A fitted model's guesses for real and hypothetical materials (not first-principles results):

the AgTl/a-HfO<sub>2</sub> interface was studied in ML-r2SCAN (remark: a learned potential made the glass), where its rigid work of separation equals 0.3 J/m2.

Within ML-r2SCAN, the CaGa/a-SiO<sub>2</sub> interface (remark: a learned potential made the glass) is found to have a rigid work of separation of 2.2 J/m2.

Within ML-r2SCAN, the Cd<sub>3</sub>Sb/a-Al<sub>2</sub>O<sub>3</sub> interface (remark: a learned potential made the glass) is found to have a rigid work of separation of 0.6 J/m2.

the Ru<sub>3</sub>Mg/a-Al<sub>2</sub>O<sub>3</sub> interface was studied in ML-r2SCAN (remark: a learned potential made the glass), where its rigid work of separation equals 2.0 J/m2.

the Ti<sub>3</sub>Zr/a-HfSiO<sub>4</sub> interface was studied in ML-r2SCAN (remark: a learned potential made the glass), where its rigid work of separation equals 3.2 J/m2.

Within ML-r2SCAN, the Sb<sub>3</sub>Pb/a-ZrO<sub>2</sub> interface, interfacial oxygen 2 nm⁻² (remark: a learned potential made the glass) is found to have a rigid work of separation of 1.3 J/m2.

Within ML-r2SCAN, the AlLu/a-HfO<sub>2</sub> interface, interfacial oxygen 7 nm⁻² (remark: a learned potential made the glass) is found to have a rigid work of separation of 3.6 J/m2.

the CaSi/a-SiO<sub>2</sub> interface was studied in ML-r2SCAN (remark: a learned potential made the glass), where its rigid work of separation equals 2.0 J/m2.

Within ML-r2SCAN, the AlCr/a-ZrO<sub>2</sub> interface (remark: a learned potential made the glass) is found to have a rigid work of separation of 2.2 J/m2.

AuTc on amorphous HfO2 was studied in ML-r2SCAN (remark: a learned potential made the glass), where its rigid work of separation equals 0.8 J/m2.

Within ML-r2SCAN, crystalline Mo3VC4 on amorphous ZrO2 (remark: a learned potential made the glass) is found to have a rigid work of separation of 1.4 J/m2.

Within ML-r2SCAN, the Mg<sub>3</sub>Ti/a-ZrO<sub>2</sub> interface (remark: a learned potential made the glass) is found to have a rigid work of separation of 2.2 J/m2.

Within ML-r2SCAN, the crystalline Sn<sub>3</sub>SbN<sub>4</sub>/a-Al<sub>2</sub>O<sub>3</sub> interface (remark: a learned potential made the glass) is found to have a rigid work of separation of 0.8 J/m2.

Within ML-r2SCAN, the Ta<sub>3</sub>Sb/a-HfO<sub>2</sub> interface, interfacial oxygen 7 nm⁻² (remark: a learned potential made the glass) is found to have a rigid work of separation of 2.5 J/m2.

the largely disordered LuNb/a-HfO<sub>2</sub> interface was studied in ML-r2SCAN (remark: a learned potential made the glass), where its rigid work of separation equals 4.3 J/m2.

the Tc<sub>3</sub>Ti/a-HfSiO<sub>4</sub> interface was studied in ML-r2SCAN (remark: a learned potential made the glass), where its rigid work of separation equals 2.0 J/m2.